Task: estimate the ML-DFT (r2SCAN) result for Ag3O8PtSc3 (space group #12).
Answer: estimated band gap 1.99 eV

Q: What does ML-r2SCAN+D4 give for Br4CeFe7GdSc7 (space group #20)?
A: The estimated band gap is 0.00 eV.